a Li2ThO3(110) slab (No. 15) was studied in ML-DFT (r2SCAN), where its VBM depth below vacuum equals 5.01 eV.
a K2AgBiCl6(211) slab (No. 225) was studied in ML-r2SCAN+rVV10, where its VBM depth below vacuum equals 5.90 eV.
Within ML-DFT (r2SCAN), the (110) surface of Rb3Co(CN)6 (P21/c) is found to have a VBM depth below vacuum of 7.26 eV.
Within ML-r2SCAN+rVV10, the (001) surface of Y2Bi4O8Te (P4/mmm) is found to have a VBM depth below vacuum of 5.19 eV.